ML estimates.

Calculations on the KₓNa₁₋ₓTaO₃ (x = 0.5)/KTaₓNb₁₋ₓO₃ (x = 0.75) heterojunction, pseudomorphic on KTaO₃(001) with an ML model of a dielectric-dependent hybrid + spin-orbit coupling (remark: this method failed a lab check) yield a valence band offset of the first layer with respect to the second layer of -0.03 eV.
With an ML model of a dielectric-dependent hybrid + spin-orbit coupling, we obtain for the SrSnO₃/SrZrO₃ heterojunction, pseudomorphic on LaInO₃(001) (remark: this method failed a lab check) a valence band offset of the first layer with respect to the second layer of -0.07 eV.
Calculations on the NaSbO₃/CaₓPb₁₋ₓSnO₃ (x = 0.5) heterojunction, pseudomorphic on CaTiO₃(001) with an ML model of a dielectric-dependent hybrid + spin-orbit coupling (remark: this method failed a lab check) yield a valence band offset of the first layer with respect to the second layer of -1.92 eV.
Calculations on β-Al0.75Ga1.25O3/β-Al1.5Ga0.5O3 on β-Al0.75In0.5Ga0.75O3(010) with an ML model of a dielectric-dependent hybrid + spin-orbit coupling (remark: this method failed a lab check) yield a valence band offset of the first layer with respect to the second layer of 0.18 eV.
With an ML model of a dielectric-dependent hybrid + spin-orbit coupling, we obtain for the KₓAg₁₋ₓTaO₃ (x = 0.5)/LaScO₃ heterojunction, pseudomorphic on BaHf₀.₂₅Ti₀.₇₅O₃(001) (remark: this method failed a lab check) a valence band offset of the first layer with respect to the second layer of 0.20 eV.
With an ML model of a dielectric-dependent hybrid + spin-orbit coupling, we obtain for the KNbO₃/SrHfO₃ heterojunction, pseudomorphic on NdGaO₃(001) (remark: this method failed a lab check) a valence band offset of the first layer with respect to the second layer of 0.23 eV.
With an ML model of a dielectric-dependent hybrid + spin-orbit coupling, we obtain for β-Al0.75Ga1.25O3/β-AlIn0.5Ga0.5O3 on β-Ga2O3(−201) (remark: this method failed a lab check) a valence band offset of the first layer with respect to the second layer of -0.35 eV.
Calculations on the β-Al₀.₅In₀.₂₅Ga₁.₂₅O₃/β-(AlₓGa₁₋ₓ)₂O₃ (x = 0.375) heterojunction, pseudomorphic on β-Sc₂O₃(010) with an ML model of a dielectric-dependent hybrid + spin-orbit coupling (remark: this method failed a lab check) yield a valence band offset of the first layer with respect to the second layer of 0.09 eV.